Machine-learning estimates, not calculations

{"compound": "4H-SiC", "system": "O at an interstitial site immediately neighbouring one Sn atom in place of a host C atom", "method": "ML-estimated HSE06", "neutral complex dissociation energy [eV]": 0.35}
{"compound": "rutile (TiO2)", "system": "complex of Hf in place of one Ti atom and the Ti vacancy", "method": "ML-predicted HSE06", "binding energy (positive if they attract) (Hf_Ti(0) + v_Ti(-4) → Hf_Ti–v_Ti(-4)) [eV]": -0.04}
{"compound": "β-Si3N4", "system": "B_Si-S_N pair", "method": "estimated HSE06", "binding energy at E_F = mid-gap [eV]": 1.85}
{"compound": "SiGe, ordered as zinc blende (the real alloy is random)", "system": "first-neighbour pair formed by Sn substituting for Ge and an empty Si lattice site", "method": "ML-estimated HSE06", "Fermi-level-dependent binding energy at the valence band's top [eV]": 0.72}
{"compound": "wurtzite GaN", "system": "first-neighbour pair formed by the Ga-on-N substitution and the Na-on-Ga substitution", "method": "ML-HSE06", "binding energy (positive if they attract) (Ga_N(+2) + Na_Ga(-2) → Ga_N–Na_Ga(0)) [eV]": 3.47}
{"compound": "diamond-cubic Ge", "system": "Bi on Ge's site next to interstitial Na", "method": "estimated HSE06", "energy gain upon Bi_Ge(+1) + Na_i(+1) + 2 e⁻ → Bi_Ge–Na_i(0) [eV]": 0.08}
{"compound": "monoclinic HfO2", "space_group": "P21/c", "system": "Ba on Hf's site next to interstitial N", "method": "estimated HSE06", "binding energy evaluated at mid-gap [eV]": 0.84}
{"compound": "InGaZnO4", "space_group": "P2/m", "system": "sodium at a gallium site paired with interstitial potassium, an ordered alloy", "method": "estimated HSE06", "reaction energy gain for Na_Ga(-2) + K_i(+1) → Na_Ga–K_i(-1) [eV]": 1.07}
{"compound": "orthorhombic Si2N2O", "system": "nearest-neighbor pair of a Zn_Si substitution and substitutional fluorine on the nitrogen sublattice", "method": "estimated HSE06", "energy released by the reaction F_N(+2) + Zn_Si(-2) → F_N–Zn_Si(0) [eV]": 3.85}
{"compound": "tetragonal SrTiO3", "system": "Al on Sr's site next to interstitial Cl", "method": "ML-HSE06", "fixed-charge binding energy for Al_Sr(+1) + Cl_i(0) → Al_Sr–Cl_i(+1) [eV]": 0.52}
{"compound": "2H-MoS2", "space_group": "P63/mmc", "system": "La_Mo substitutional defect immediately neighbouring the Al-on-Mo substitution", "method": "estimated HSE06", "charge-conserving binding energy for Al_Mo(-2) + La_Mo(-1) → Al_Mo–La_Mo(-3) [eV]": -0.04}
{"compound": "alpha-quartz SiO2", "system": "nearest-neighbor pair of a N interstitial and Cu replacing a Si atom", "method": "ML-predicted HSE06", "stabilization energy of the pair in Cu_Si(-3) + N_i(-1) → Cu_Si–N_i(-4) [eV]": -1.58}
{"compound": "2H-WS2", "space_group": "P63/mmc", "system": "P on the W site next to Sb on the W site", "method": "ML-HSE06", "stabilization energy of the pair in P_W(-1) + Sb_W(-1) → P_W–Sb_W(-2) [eV]": -0.39}
{"compound": "ZnTe", "space_group": "F-43m", "system": "substitutional Nb on the Zn site directly beside interstitial C", "method": "surrogate HSE06", "charge-neutral pair binding energy [eV]": 0.93}
{"compound": "α-Al2O3", "system": "complex of a La_Al substitution and Sn at an Al site", "method": "estimated HSE06", "binding energy (positive if they attract) (La_Al(0) + Sn_Al(-1) + e⁻ → La_Al–Sn_Al(-2)) [eV]": 0.39}
{"compound": "wurtzite BeO", "system": "In at a Be site next to a Zr_Be substitution", "method": "estimated HSE06", "binding energy (positive if they attract) (between neutral defects) [eV]": 1.66}
{"compound": "zinc-blende GaP", "system": "Ba on Ga's site next to Fe on Ga's site", "method": "ML-predicted HSE06", "association energy for Ba_Ga(+1) + Fe_Ga(0) → Ba_Ga–Fe_Ga(+1) [eV]": 0.46}
{"compound": "m-ZrO2", "system": "V_O-F_i complex", "method": "ML-predicted HSE06", "binding energy of the +2 complex [eV]": 0.87}
{"compound": "α-SnO", "space_group": "P4/nmm", "system": "Fe occupying one Sn site and the Si_Sn substitutional defect on neighbouring sites", "method": "ML-estimated HSE06", "binding energy with the Fermi level at the valence band's top [eV]": 0.08}
{"compound": "wurtzite ZnO", "space_group": "P63mc", "system": "C on O's site next to interstitial Li", "method": "ML-estimated HSE06", "energy released by the reaction C_O(+4) + Li_i(+1) → C_O–Li_i(+5) [eV]": -1.24}
{"compound": "ZB InP", "system": "La at a site normally held by In directly beside the P vacancy", "method": "estimated HSE06", "fixed-charge binding energy (q = +3) [eV]": 0.26}
{"compound": "diamond (C)", "system": "interstitial Mn next to interstitial O", "method": "surrogate HSE06", "defect-pair binding energy for Mn_i(+2) + O_i(0) → Mn_i–O_i(+2) [eV]": 1.87}
{"compound": "wurtzite AlN", "system": "nearest-neighbor pair of an Y atom occupying an Al site and C on the Al site", "method": "ML-HSE06", "binding energy (positive if they attract) (between neutral defects) [eV]": 0.87}
{"compound": "BN", "space_group": "F-43m", "system": "Ca at a site normally held by B directly beside As at a site normally held by N", "method": "estimated HSE06", "pair binding energy at total charge +1 [eV]": 2.34}
{"compound": "α-quartz GeO2", "space_group": "P3121", "system": "complex of substitutional tungsten on the germanium sublattice and interstitial chlorine", "method": "ML-predicted HSE06", "binding energy of the pair in charge state +1 [eV]": 1.73}
{"compound": "hafnon, HfSiO4", "system": "Mg on Si's site next to Sn on Hf's site", "method": "ML-predicted HSE06", "pair binding energy at total charge +2 [eV]": 0.35}
{"compound": "rock-salt MgO", "system": "K interstitial adjacent to the H_i defect", "method": "ML-estimated HSE06", "binding energy when E_F lies at mid-gap [eV]": -0.19}
{"compound": "monoclinic Ga2O3", "system": "In_Ga-La_Ga complex", "method": "surrogate HSE06", "defect-pair binding energy for In_Ga(0) + La_Ga(0) → In_Ga–La_Ga(0) [eV]": -0.01}
{"compound": "zinc-blende ZnSe", "system": "nearest-neighbor pair of Sr replacing a Zn atom and a Si atom occupying a Zn site", "method": "ML-HSE06", "binding energy when E_F lies at the valence band's top [eV]": 0.23}
{"compound": "c-Si", "system": "As on Si's site next to Pd on Si's site", "method": "ML-predicted HSE06", "pair binding energy (As_Si(+1) + Pd_Si(0) → As_Si–Pd_Si(+1)) [eV]": 0.46}
{"compound": "rhombohedral LaAlO3", "system": "Ga on Al's site next to Sb on La's site", "method": "surrogate HSE06", "binding energy (Fermi level at mid-gap) [eV]": 0.12}
{"compound": "2H-WSe2", "space_group": "P63/mmc", "system": "single N atom replacing Se immediately neighbouring substitutional Zn on the W site", "method": "ML-estimated HSE06", "neutral complex dissociation energy [eV]": 0.16}